{"formula": "trigonal Mo2O3Se", "sg": "#156", "xc": "ML-r²SCAN+rVV10 and r²SCAN", "valence-band Fröhlich constant": 0.131}
{"formula": "Cs3SbO3", "sg": "I-43m", "xc": "ML-DFT (r2SCAN)", "valence-band Fröhlich constant": 8.0}